Learned estimates of DFT results for known or invented materials (not simulated directly).

formula & method & remark & electron injection barrier [eV] \\
\hline
P-31c Ti6O(0001) on R3c ZnSnO3(11-20) & ML-r²SCAN+rVV10 with HSE06 band edges & this method failed a lab check & -0.35 \\